Rough figures, taken from calculations and perturbed at random

| Formula | Space group | Case | Functional | Remark | Result |
|---|---|---|---|---|---|
| 4H-silicon carbide | - | oxygen substitutional on carbon adjacent to hydrogen at an interstitial site | approximate HSE06 hybrid DFT | - | association energy for O<sub>C</sub><sup>2+</sup> + H<sub>i</sub><sup>1+</sup> → (O<sub>C</sub>-H<sub>i</sub>)<sup>3+</sup> (positive means attraction) -0.91 eV |
| zincblende boron nitride | - | vacancy-assisted diffusion of substitutional arsenic on nitrogen sites, singly positive | approximate r2SCAN meta-GGA | - | barrier to long-range migration in three dimensions 7.01 eV |
| wurtzite beryllium oxide | - | lithium substitutional on beryllium adjacent to a lithium substitutional on beryllium | approximate HSE06 hybrid DFT | - | association energy for Li<sub>Be</sub><sup>0</sup> + Li<sub>Be</sub><sup>1+</sup> → (Li<sub>Be</sub>-Li<sub>Be</sub>)<sup>1+</sup> (positive means attraction) 0.56 eV |
| CaF2 | Fm-3m | O on F's site next to a vacancy of F | approximate HSE06 hybrid DFT | - | (1−/0) charge transition level above the VBM 7.92 eV |
| monoclinic zirconia | - | indium hopping between interstitial positions, singly positive | approximate r2SCAN meta-GGA | - | migration barrier within the (1 0 0) plane 1.98 eV |
| zinc selenide | - | nitrogen substitutional on selenium adjacent to a selenium vacancy | approximate HSE06 hybrid DFT | - | (1−/1+) charge transition level above the VBM 1.68 eV |
| gallium nitride | - | palladium hopping between interstitial positions, net charge 0 | approximate r2SCAN meta-GGA | - | migration barrier within the (0 0 1) plane 0.54 eV |
| alpha-quartz SiO2 | P3221 | C on O's site next to interstitial Na | approximate HSE06 hybrid DFT | - | (1−/0) charge transition level above the VBM 4.42 eV |
| cadmium telluride | - | indium substitutional on cadmium adjacent to a cadmium vacancy | approximate HSE06 hybrid DFT | - | association energy for In<sub>Cd</sub><sup>1+</sup> + V<sub>Cd</sub><sup>0</sup> → (In<sub>Cd</sub>-V<sub>Cd</sub>)<sup>1+</sup> (positive means attraction) 0.02 eV |
| monoclinic hafnium oxide | - | carbon substitutional on oxygen adjacent to a zirconium substitutional on hafnium | approximate HSE06 hybrid DFT | - | (2−/1+) charge transition level above the VBM 2.53 eV |
| β-silicon nitride | - | nitrogen vacancy adjacent to a silicon vacancy | approximate HSE06 hybrid DFT | v_Si can rearrange into a lower defect | association energy for neutral defects (positive means attraction) 5.34 eV |
| alpha-alumina | R-3c, rhombohedral | gallium substitutional on aluminum adjacent to copper at an interstitial site | approximate HSE06 hybrid DFT | - | association energy for Ga<sub>Al</sub><sup>0</sup> + Cu<sub>i</sub><sup>2+</sup> → (Ga<sub>Al</sub>-Cu<sub>i</sub>)<sup>2+</sup> (positive means attraction) 0.11 eV |